Rough figures, taken from calculations and perturbed at random

* α-Al2O3 [R-3c], O at an interstitial site next to substitutional Hf on the Al site: approximate HSE06 pair binding energy at total charge -1 2.56 eV
* zinc-blende GaP, first-neighbour pair formed by Te substituting for P and Te occupying one P site: approximate HSE06 (remark: the host may rearrange around Te_P–Te_P(0)) binding energy of the neutral pair 0.65 eV
* zinc-blende InP [F-43m], nearest-neighbor pair of a H interstitial and substitutional Sn on the In sublattice: approximate HSE06 pair binding energy at total charge +2 -0.32 eV
* wurtzite GaN [P63mc], Be_Ga-Li_Ga pair: approximate HSE06 (remark: the host may rearrange around Be_Ga–Li_Ga(0)) binding energy (positive if they attract) (between neutral defects) 1.51 eV
* orthorhombic NiSi, Ti_Ni–V_Ni pair: approximate r2SCAN (remark: The lowest form has the vacancy as far from the guest as the definition allows, so they may repel, and be kept together only by the definition) hopping barrier for long-range diffusion (along [0 1 0]) 2.5 eV
* GeO2 [P3121], diffusing Br interstitials in charge state -1, α-quartz: approximate HSE06 activation energy for migration (along [0 0 1]) 0.38 eV
* 2H-MoS2, Se replacing a S atom beside substitutional Nb on the Mo sublattice: approximate HSE06 binding energy in the neutral charge state -0.14 eV
* HfZrO4 [Pc], Al on the Hf sublattice directly beside a single Ti atom replacing Hf, an ordered alloy: approximate HSE06 (remark: Al_Hf–Ti_Hf can rearrange into a lower defect) (0/-1) level measured from the valence band maximum 0.95 eV
* In0.5Ga0.5As, with In and Ga in alternate (001) planes (the real alloy is mostly random), Si at a site normally held by In adjacent to the Si_In substitutional defect: approximate HSE06 neutral binding energy -0.4 eV
* monoclinic HfO2, Ca_Hf-Ti_Hf complex: approximate HSE06 binding energy (positive if they attract) (Ca_Hf(-2) + Ti_Hf(-1) → Ca_Hf–Ti_Hf(-3)) -0.42 eV
* zinc-blende GaAs, single Mg atom replacing Ga with N substituting for As as its nearest neighbour: approximate HSE06 charge-neutral pair binding energy 0.74 eV
* α-quartz SiO2, complex of Ga replacing a Si atom and a K atom at an interstitial site: approximate HSE06 distance of the +1/0 level below the conduction band 6.8 eV
* zircon, ZrSiO4, first-neighbour pair formed by a vacant Si site and the O monovacancy: approximate HSE06 (remark: v_O–v_Si can rearrange into a lower defect; v_Si can rearrange into a lower defect) binding energy (positive if they attract) (Fermi level at mid-gap) 5.72 eV
* BN [F-43m], C on the B sublattice as a nearest neighbour of the V_N defect: approximate HSE06 (remark: C_B–v_N can rearrange into a lower defect; v_N can rearrange into a lower defect) association energy for C_B(+1) + v_N(-1) → C_B–v_N(0) 2.89 eV
* cubic diamond (C), B-on-C substitution and the As_C substitutional defect side by side: approximate HSE06 binding energy (attraction positive) for As_C(+1) + B_C(-1) → As_C–B_C(0) 0.93 eV
* w-AlN, Ca on the Al sublattice next to a single Li atom replacing Al: approximate HSE06 binding energy of the -3 complex -0.9 eV